Formula & Space group & Case & Theory & Surface energy per unit area [J/m²] \\
\hline
HfTi2N & Cmmm & (100) surface & ML-r²SCAN & 2.11 \\